Machine-learned estimates follow: all values approximate what the named method would give, and none is a calculation or measurement. Some random noise has been added.

ML-r²SCAN | an interstitial Sc atom placed at the WNi4 (relaxed from COD 1523560)-on-Si (111) interface (remark: an idealized interface) | energy of segregation (dopant at the optimal interface site minus dopant in the semiconductor) | -3.9 eV
Within the ML-r²SCAN approximation, the segregation energy (dopant energy at the best interface site minus that inside the semiconductor) for the C-on-Si substitution at the Si (001) face beneath a layer of amorphous SnO2 (remark: an idealized interface; a learned potential made the glass) takes the value about -1.9 eV.
Turning to amorphous Al0.9Mg0.1O1.45 on SiGe (001) with Al at an interstitial site at the interface (remark: an idealized interface; a learned potential made the glass), the ML-r²SCAN interface segregation energy amounts to -2.8 eV.
We consider Sb at a site normally held by Si in the interfacial region of NiGe/SiGe (110) (remark: an idealized interface), for which the ML-r²SCAN dopant segregation energy is about -1.7 eV.
In the case of interstitial Nb at the boundary between Si (111) and a film of ScPt3 (remark: an idealized interface), the segregation energy (best interface site versus semiconductor bulk, negative values favour pile-up) from ML-r²SCAN is -1.77 eV.
For the CuAl/Si (111) interface with an extra Ni atom between lattice sites (remark: an idealized interface), the segregation energy (negative when the best interface site is more stable than a site inside the semiconductor) at the ML-r²SCAN level of theory is -1.6 eV.
The ML-r²SCAN result for the interface segregation energy of N substituting for Si at the interface that SiGe (001) forms with HfGe (FeB type) (remark: an idealized interface) is about -3.7 eV.
